Output of a DFT surrogate

Sc17GaIr6O36 [P1] was studied in ML-r2SCANh, where its density ρ equals 6.12 g/cm³. Ge1 Sc2 Se5 [Pmm2, #25] was studied in ML-r2SCAN+rVV10, where its density ρ equals 4.64 g/cm³. Within ML-r2SCAN+rVV10, Ge8 La3 Zn4 Zr1 [P4/mmm, #123] is found to have a density ρ of 6.94 g/cm³. Rh3 Ti2 [I4/mmm, #139] was studied in ML-DFT-r2SCAN, where its density ρ equals 9.3 g/cm³. Fe1 Ga1 Re7 Ta7 Ti15 [P-42₁m, #113] was studied in ML-DFT-r2SCAN, where its density ρ equals 11.4 g/cm³. Within ML-r2SCAN+rVV10, Cu5 F1 Te2 [P-3m1, #164] is found to have a density ρ of 7.19 g/cm³. Within ML-DFT-r2SCAN, Sr2HfVO6 [C2/m] is found to have a density ρ of 6.59 g/cm³. Gd1 O14 Sn4 Sr5 [Cm, #8] was studied in ML-r2SCAN+rVV10, where its density ρ equals 6.36 g/cm³.